Surrogate-model predictions

The N interstitial immediately neighbouring substitutional Li on the Al site in alpha-Al2O3 was studied in ML-HSE06 (remark: shallow levels aren't counted), where its 0/-1 level below the conduction band minimum equals 5.45 eV.